## ZnGeP2 in I-42d, Ge on P's site
ML-DFT-HSE06 results
remark: further charges may be stable
(+/0) level relative to the valence band maximum: 0.1 eV

## double perovskite Ba2ZnMoO6, substitutional La on the Ba site
ML-DFT-HSE06 results
remark: further charges may be stable
(+/0) level relative to the valence band maximum: 3.1 eV

## BeP2 in C2/c, Te on P's site
ML-r2SCAN with HSE06 band edges results
remark: further charges may be stable
(+/0) level relative to the valence band maximum: 1.3 eV

## C11H11N9O3 in P21/m, Fe on N's site
ML-r2SCAN with HSE06 band edges results
remark: further charges may be stable
(+/0) level relative to the valence band maximum: 1.3 eV

## Ca3TeS2 in P-3m1, #164, substitutional As on the Te site
ML-r2SCAN with HSE06 band edges results
remark: further charges may be stable
(+/0) level relative to the valence band maximum: 0.1 eV

## Mg3CdSe4 in Cmcm, Cd on Mg's site
ML-r2SCAN+rVV10 with HSE06 band edges results
remark: further charges may be stable
(+/0) level relative to the valence band maximum: 0.0 eV

## MgZn4Te4Se in Imm2, V on Zn's site
ML-r2SCAN+rVV10 with HSE06 band edges results
remark: further charges may be stable
(+/0) level relative to the valence band maximum: 0.9 eV

## ordered Hg0.5Cd0.5Te in P-4m2, #115, interstitial H atom
ML-DD-RSH-CAM results
remark: further charges may be stable
(+/0) level relative to the valence band maximum: 0.9 eV

## Sr2SiS4 in Pnma, #62, substitutional Zr on the Sr site
ML-DFT-HSE06 results
remark: further charges may be stable
(+/0) level relative to the valence band maximum: 2.8 eV

## Na8Sb2O9 in P-1, #2, missing O atom
ML-r2SCAN with HSE06 band edges results
remark: further charges may be stable
(+/0) level relative to the valence band maximum: 2.3 eV

## Cd4TeSeS2 in I-42m, In on Cd's site
ML-DFT-HSE06 results
remark: further charges may be stable
(+/0) level relative to the valence band maximum: 1.6 eV

## LiSmSe2 in R-3m, #166, substitutional Zr on the Sm site
ML-DFT-HSE06 results
remark: further charges may be stable; 4f levels left out
(+/0) level relative to the valence band maximum: 1.9 eV

## CsSb2S4 in P-1, #2, S on the Sb site
ML-DFT-HSE06 results
remark: further charges may be stable
(+/0) level relative to the valence band maximum: 0.7 eV

## ZnGePS in R3m, #160, S on the P site
ML-DFT-HSE06 results
remark: further charges may be stable
(+/0) level relative to the valence band maximum: 1.1 eV

## ordered Sr0.75Ca0.25O in Cmmm, #65, substitutional La on the Sr site
ML-r2SCAN with HSE06 band edges results
remark: further charges may be stable
(+/0) level relative to the valence band maximum: 4.8 eV

## CaRe2O8 in P-1, O vacancy
ML-DFT-HSE06 results
remark: further charges may be stable
(+/0) level relative to the valence band maximum: 3.3 eV

## Cu2Al2Te3S in C2, Mn on Cu's site
ML-DFT-HSE06 results
remark: further charges may be stable
(+/0) level relative to the valence band maximum: 1.7 eV

## Ruddlesden–Popper Ba3Zr2O7, substitutional Ca on the Ba site
ML-DFT-HSE06 results
remark: further charges may be stable
(+/0) level relative to the valence band maximum: 0.7 eV

## Ba3Sn2 in P4_32_12, #96, substitutional In on the Sn site
ML-DD-RSH-CAM results
remark: further charges may be stable
(+/0) level relative to the valence band maximum: 0.2 eV

## Cs3BeP4H6 in P1, #1, substitutional Si on the P site
ML-r2SCAN with HSE06 band edges results
remark: further charges may be stable
(+/0) level relative to the valence band maximum: 0.8 eV

## ScCuTe2 in P3m1, #156, native Cu interstitial
ML-DD-RSH-CAM results
remark: further charges may be stable
(+/0) level relative to the valence band maximum: 0.8 eV

## MgHgCd2Se4 in I-42m, #121, substitutional La on the Hg site
ML-DFT-HSE06 results
remark: further charges may be stable
(+/0) level relative to the valence band maximum: 1.6 eV

## Nb2MoO8 in P1, W on Nb's site
ML-DFT-HSE06 results
remark: further charges may be stable
(+/0) level relative to the valence band maximum: 2.8 eV

## Ca2ZnO3 in P-3m1, #164, missing O atom
ML-DD-RSH-CAM results
remark: further charges may be stable
(+/0) level relative to the valence band maximum: 4.3 eV